Machine-learning estimates, not calculations

Within ML-estimated HSE06, interstitial Bi atoms in charge state +1 in ZnSe (space group F-43m) (zinc-blende) is found to have a migration barrier of 0.92 eV.